Provenance: each value below was estimated by a machine-learned model emulating the named method, and none was calculated or measured. Some random noise has been added.

Surrogate HSE06 predicts the pair binding strength (energy by which the neutral pair lies below its separate neutral constituents) for monolayer WS2 containing a single Na adatom and an extra Li atom on the monolayer as nearest neighbours to be 1.16 eV.
For substitutional Cl on the Sb site with a single Li atom replacing Ga as its nearest neighbour in zinc-blende GaSb (remark: all defects neutral), we find the surrogate HSE06 pairwise binding energy to be 2.45 eV.
Next is the Al_Cu substitutional defect adjacent to the N-on-O substitution in cuprite Cu2O, where surrogate HSE06 puts the binding energy (cost of moving the two defects far apart, all species neutral) at 1.6 eV.
If surrogate HSE06 is used for a single Cu interstitial and the H-on-As substitution in adjacent positions in the GaAs (F-43m) lattice, the resulting binding energy (separated minus paired, all defects neutral) is 1.90 eV.
Next is an interstitial Au atom paired with Al at an interstitial site at nearest-neighbour distance in β-Si3N4, where surrogate HSE06 puts the complex binding energy (sum of the two neutral formation energies minus that of the neutral pair) at about 2.56 eV.
In the case of P on the N sublattice and the S_i defect on neighbouring sites in wurtzite GaN, the pair dissociation energy (energy needed to split the neutral pair into isolated neutral defects) from surrogate HSE06 is 0.8 eV.
Surrogate HSE06 | the F interstitial and interstitial Fe in adjacent positions in the 3C-SiC lattice (remark: all defects neutral) | pair binding energy | 2.3 eV
The pair dissociation energy (energy needed to split the neutral pair into isolated neutral defects) obtained with surrogate HSE06 for the 1NN complex of an extra C atom between lattice sites with interstitial S in hexagonal La2O3 is 1.45 eV.
For zinc-blende ZnTe containing the Al interstitial and the Ag_i defect as nearest neighbours, the pair stabilization energy (energy saved by combining two neutral defects into a neutral complex) expected from surrogate HSE06 is 0.79 eV.
Result for the first-neighbour pair formed by a single Nb adatom and the Co_W substitutional defect in monolayer WSe2 (remark: all defects neutral), surrogate HSE06 level, pairwise binding energy: 4.2 eV.
Our surrogate HSE06 estimate of the binding energy for S on a host lattice site directly beside Re on a host lattice site in diamond (remark: all defects neutral) is 4.3 eV.
Q: What is the surrogate HSE06 neutral complex binding energy for the Ca-on-Hf substitution and a single H interstitial side by side in monoclinic HfO2? A: 4.89 eV.
The pair binding strength (energy by which the neutral pair lies below its separate neutral constituents) for an extra Cl atom on the monolayer with one S atom in place of a host Se atom as its nearest neighbour in monolayer WSe2, according to surrogate HSE06, is about 0.3 eV.
The table lists the surrogate HSE06 pairwise binding energy for Nb substituting for Zn and C at a site normally held by Te in adjacent positions in the zinc-blende ZnTe lattice (remark: all defects neutral) as 3.6 eV.
Estimated pair dissociation energy (energy needed to split the neutral pair into isolated neutral defects) for the nearest-neighbour configuration of the Ru_i defect and the N_i defect in BN (F-43m) (surrogate HSE06): 3.28 eV.
